Machine-learning estimates, not calculations

ML-estimated r²SCAN predicts that diffusion of oxygen-site iodine via oxygen vacancies in MgO (1+ charge state) has a migration barrier of 4.49 eV.

ML-estimated HSE predicts that interstitial hafnium diffusion in rhombohedral LiTaO$_{3}$ (4+ charge state) has a migration barrier of 3.48 eV.

estimated HSE gives diffusion of oxygen-site phosphorus via oxygen vacancies in β-Ga$_{2}$O$_{3}$ (1+ charge state) a migration barrier of 2.46 eV.

estimated HSE gives interstitial tin diffusion in θ-Al$_{2}$O$_{3}$ (2+ charge state) a migration barrier of 1.32 eV.

ML-r²SCAN gives Ta migration by the interstitial mechanism in ZnS (space group F-43m) (zinc-blende, charge +3) a migration barrier of 1.3 eV.

ML-estimated r²SCAN gives interstitial boron diffusion in CdTe (1- charge state) a migration barrier of 0.76 eV.

ML-estimated HSE gives Co migration by the vacancy mechanism in SiC (space group F-43m) (3C, on C's site, paired with a vacancy of C, charge +1) a migration barrier of 5.82 eV.

ML-predicted r²SCAN gives diffusion of zirconium-site arsenic via zirconium vacancies in monoclinic ZrO$_{2}$ (3- charge state) a migration barrier of 3.25 eV.

estimated r²SCAN gives interstitial carbon diffusion in garnet Y$_{3}$Al$_{5}$O$_{12}$ (2+ charge state) a migration barrier of 1.18 eV.

ML-HSE predicts that interstitial platinum diffusion in rhombohedral LaAlO$_{3}$ (4+ charge state) has a migration barrier of 2.82 eV.

surrogate r²SCAN gives Si migration by the interstitial mechanism in Cu2O (space group Pn-3m) (cuprite, charge +2) a migration barrier of 0.81 eV.

ML-r²SCAN gives diffusion of silicon-site niobium via silicon vacancies in Si (neutral charge state) a migration barrier of 2.04 eV.